Approximate values from a learned model for real and hypothetical materials.

compound & theory & remark & tensile modulus [GPa] \\
\hline
amorphous Al45Si31Hf24 oxynitride with 50% N & ML-r²SCAN+rVV10 & a learned potential made the glass & 172 \\